These notes report only estimates from a machine-learned model of what the named methods would give, not calculations or measurements. Some random noise has been added.

Question: For a single Cu atom replacing Ge immediately neighbouring the vanadium interstitial in Ge (Fd-3m), what is the pair binding energy (neutral charge states, negative if unbound) in ML-predicted HSE06? Answer: 2.0 eV.
[ML-predicted HSE06] The total vacancy-dopant binding energy for a cluster of one Be and one Sb substituted next to a vacancy in Ge (Fd-3m) (remark: all defects neutral) is about 2.2 eV.
Method: ML-predicted HSE06; property: stepwise interstitial binding energy; structure: Cl at an interstitial site trapped by the vacancy-centred Se2V cluster in Si (Fd-3m) (remark: all defects neutral); value: about 3.9 eV.
We report the ML-predicted HSE06 binding energy (drop in energy from two distant neutral defects to one neutral pair) for W occupying one Si site paired with substitutional Se on the Si site at nearest-neighbour distance in SiGe, ordered as zinc blende (the real alloy is random) as 1.8 eV.
Based on ML-predicted HSE06, the neutral-interstitial binding energy for the complex formed when interstitial Hf joins the vacancy-dopant cluster GaV in Ge is estimated at 2.8 eV.
Q: What is the ML-predicted HSE06 stepwise interstitial binding energy for a vacancy decorated with three In on adjacent substitutional sites in Ge after capturing the Pd_i defect (remark: all defects neutral)? A: 1.9 eV.
The stepwise interstitial binding energy for a single W interstitial trapped by the dopant-decorated vacancy Zn3V in germanium (remark: all defects neutral), according to ML-predicted HSE06, is 2.2 eV.
System: the first-neighbour pair formed by interstitial vanadium and a substitutional Al atom in silicon (remark: all defects neutral); functional: ML-predicted HSE06; defect-pair binding energy: 1.7 eV.
The ML-predicted HSE06 number for the interstitial trapping energy of the Al interstitial held at the dopant-decorated vacancy Be4V in Ge (remark: all defects neutral) is 2.8 eV.
Our ML-predicted HSE06 estimate of the interstitial trapping energy (energy before capture minus energy after, neutral charge states throughout) for the defect in Si made by adding an extra Cu atom between lattice sites to the vacancy-centred S3V cluster is 1.8 eV.
The value we adopt for the ML-predicted HSE06 total binding energy (energy released on assembling the neutral cluster from isolated neutral defects) of the SnAl3V complex in silicon is 4.5 eV.
For SiGe with one Sb atom in place of a host Ge atom sitting right next to Ga on the Si sublattice, we find the ML-predicted HSE06 binding energy (drop in energy from two distant neutral defects to one neutral pair) to be about 1.5 eV.
Here the association energy (energy released on pairing, with all species neutral) for the 1NN complex of substitutional La on the Si site with a substitutional S atom in Si is given by ML-predicted HSE06 as 2.94 eV.
At the ML-predicted HSE06 level, the stepwise interstitial binding energy for a vacancy decorated with four Zn on adjacent substitutional sites in Ge (Fd-3m) after capturing a single Co interstitial (remark: all defects neutral) is about 1.5 eV.
The ML-predicted HSE06 value of the binding energy of the added interstitial for interstitial Pt attached to a single Sn3V defect in silicon (remark: all defects neutral) is 2.3 eV.
In the ML-predicted HSE06 description of substitutional Zn on the Ge site with a single Pt interstitial as its nearest neighbour in germanium, the binding energy (neutral pair relative to its separate neutral parts, positive if bound) is about 1.3 eV.
For the pair dissociation energy (energy needed to split the neutral pair into isolated neutral defects) for Mg substituting for Ge next to an extra Fe atom between lattice sites in germanium, the ML-predicted HSE06 value is 1.3 eV.
The ML-predicted HSE06 interstitial-to-cluster binding energy for a vacancy decorated with four Bi on adjacent substitutional sites in Ge (Fd-3m) with the Co interstitial attached (remark: all defects neutral) is 0.3 eV.
